# Properties predicted by machine learning (not first-principles results)

[ML-r2SCAN] amorphous hafnium oxide with a crystalline Nb3W overlayer (remark: a learned potential made the glass; this method failed a lab check): Φm,eff = 3.80 eV
[ML-r2SCAN] amorphous silica with a CaNb overlayer (remark: a learned potential made the glass; this method failed a lab check): Φm,eff = 2.98 eV